Surrogate-model predictions

| formula | functional | remark | ideal work of separation [J/m^2] |
|---|---|---|---|
| Mo5Si3(101)/SnWO4(010) interface | ML-predicted r2SCAN+rVV10 | this method failed a lab check: work of separation | 1.8 |
| MgPd(100)/bcc W(111) interface | ML-predicted r2SCAN+rVV10 | - | 4 |
| Co(0001) on CoSi(001) | ML-predicted r2SCAN+rVV10 | this method has passed no lab check, and failed one on pairs that react | 4 |
| HfC(100)/SiO2(100) (P41212) interface | ML-predicted r2SCAN+rVV10 | this method failed a lab check: work of separation | 2.1 |